formula & functional & remark & electron barrier [eV] \\
\hline
ErSb/AlGaN2(10-10) Schottky junction & ML-r²SCAN with HSE06 band edges & this method failed a lab check; 4f levels left out & 1.72 \\
TiSb/GaN(10-10) Schottky junction & ML-r²SCAN with HSE06 band edges & this method failed a lab check & 0.39 \\
Sc5Sn3/SiGe(110) Schottky junction & ML-r²SCAN with HSE06 band edges & this method failed a lab check & 0.50 \\
YCu5/AlSb(001) Schottky junction & ML-r²SCAN with HSE06 band edges & this method failed a lab check & 0.71 \\